Machine-learning estimates, not calculations

compound  space group  case  theory  remark  result
2H-WS2  P63/mmc  complex of a single H interstitial and one Ga atom in place of a host W atom at nearest-neighbour separation  ML-estimated HSE06  shallow levels aren't counted  (-1/-2) level measured from the valence band maximum 0.87 eV
4H-SiC  -  Li at an interstitial site next to one As atom in place of a host Si atom  estimated HSE06  -  binding energy evaluated at mid-gap -0.39 eV